Machine-learning estimates, not calculations

We ran ML-r²SCAN+rVV10 on orthorhombic SrBi2Ta2O9(100) covered by cubic CaS(100) and found that its work of separation is 1.14 J/m².